Estimated by a model fitted to DFT

sapphire (Al2O3), substitutional Cl on the O site complexed with substitutional Nb on the Al site (ClO–NbAl) | ML-predicted HSE06 | binding energy (positive if they attract) (Cl_O(-1) + Nb_Al(-1) → Cl_O–Nb_Al(-2)): 1.81 eV
cubic BAs (F-43m), substitutional N on the As site complexed with substitutional Si on the B site (NAs–SiB) | surrogate HSE06 | binding energy (positive if they attract) (N_As(-1) + Si_B(+1) → N_As–Si_B(0)): 1.36 eV
4H-SiC (P63mc), I on C's site next to Lu on C's site | estimated HSE06 | binding energy (positive if they attract) (I_C(+3) + Lu_C(0) → I_C–Lu_C(+3)): 0.68 eV
cubic InP (F-43m), substitutional La on the In site complexed with a vacancy on the In sublattice (LaIn–VIn) | surrogate HSE06 | binding energy (positive if they attract) (between neutral defects): 0.54 eV
wurtzite ZnO, substitutional Ba on the Zn site complexed with a vacancy on the O sublattice (BaZn–VO) | estimated HSE06 | binding energy (positive if they attract) (Ba_Zn(0) + v_O(0) → Ba_Zn–v_O(0)): 0.57 eV
monoclinic ZrO2, substitutional C on the O site complexed with substitutional Te on the O site (CO–TeO) | ML-HSE06 | binding energy (positive if they attract) (C_O(+6) + Te_O(0) → C_O–Te_O(+6)): 1.55 eV
zinc-blende GaAs (F-43m), substitutional Cd on the Ga site complexed with substitutional Ti on the Ga site (CdGa–TiGa) | ML-estimated HSE06 | binding energy (positive if they attract) (Cd_Ga(-1) + Ti_Ga(0) → Cd_Ga–Ti_Ga(-1)): 0.07 eV
sinoite (Si2N2O), substitutional As on the N site complexed with antisite N on the O sublattice (AsN–NO) | ML-HSE06 | binding energy (positive if they attract) (Fermi level at mid-gap): 0.03 eV
zinc-blende SiGe, substitutional Bi on the Ge site complexed with substitutional Sc on the Ge site (BiGe–ScGe), an ordered alloy | ML-estimated HSE06 | binding energy (positive if they attract) (Fermi level at the valence band's top): 0.31 eV
c-Si, Ag on a lattice site complexed with Se on a lattice site (AgSi–SeSi) | surrogate HSE06 | binding energy (positive if they attract) (Ag_Si(-1) + Se_Si(+1) → Ag_Si–Se_Si(0)): 2.13 eV
wurtzite GaN, substitutional Ag on the Ga site complexed with a vacancy on the Ga sublattice (AgGa–VGa) | surrogate HSE06 | binding energy (positive if they attract) (Ag_Ga(0) + v_Ga(+1) → Ag_Ga–v_Ga(+1)): 1.96 eV
C-type Y2O3, substitutional Fe on the Y site complexed with substitutional Na on the Y site (FeY–NaY) | ML-predicted HSE06 | binding energy (positive if they attract) (Fe_Y(0) + Na_Y(-1) → Fe_Y–Na_Y(-1)): 0.81 eV